Surrogate-model predictions

An interstitial Cr atom next to N substituting for O in tetragonal SnO was studied in ML-HSE06, where its binding energy of the complex formed via N_O(-1) + Cr_i(+3) → N_O–Cr_i(+2) equals 1.14 eV. Within ML-predicted HSE06, Cl replacing an As atom next to an O interstitial in ZB GaAs is found to have a binding energy (positive if they attract) (Cl_As(+2) + O_i(0) → Cl_As–O_i(+2)) of 0.36 eV. Within ML-estimated HSE06, a F_i interstitial beside a Be atom at an interstitial site in C (Fd-3m) is found to have a binding energy (positive if they attract) (Be_i(0) + F_i(-1) → Be_i–F_i(-1)) of 0.76 eV. Within ML-estimated HSE06, a nearest-neighbor pair of Ta on the Zn site and Si replacing a Se atom in zinc-blende ZnSe is found to have a binding energy at E_F = mid-gap of 1.07 eV. Substitutional Si on the B site paired with Hf substituting for B at nearest-neighbour distance in cubic BN was studied in ML-estimated HSE06, where its association energy for Hf_B(-1) + Si_B(0) → Hf_B–Si_B(-1) equals 1.64 eV. A complex of the oxygen vacancy and an extra, interstitial potassium atom in argutite (GeO2) was studied in estimated HSE06, where its pair binding energy (v_O(+2) + K_i(+1) → v_O–K_i(+3)) equals -0.43 eV. Within ML-HSE06, Au on Si's site next to F on C's site in 4H-SiC is found to have a binding energy evaluated at the conduction band's bottom of 3.04 eV. Within ML-predicted HSE06, Hf on Ga's site next to Zn on Ga's site in zinc-blende GaP is found to have a binding energy with pair and constituents neutral of 2.62 eV. Within ML-HSE06, the I_O substitutional defect directly beside Te at a site normally held by O in anatase TiO2 is found to have a binding energy for all-neutral constituents of 0.08 eV. A nearest-neighbor pair of a vacancy on the indium site and aluminum on the indium site in InGaZnO4 (P2/m) (an ordered alloy) was studied in ML-estimated HSE06, where its binding energy for E_F pinned at the valence band's top equals 0.84 eV. Within estimated HSE06, C at a site normally held by O and Hf at a site normally held by La on neighbouring sites in hexagonal La2O3 (P-3m1) is found to have a E_B (neutral) of 2.58 eV. One Sc atom in place of a host Hf atom and a single Nb atom replacing Hf side by side in HfO2 (Pca21) was studied in ML-predicted HSE06, where its fixed-charge binding energy (q = -2) equals -0.13 eV.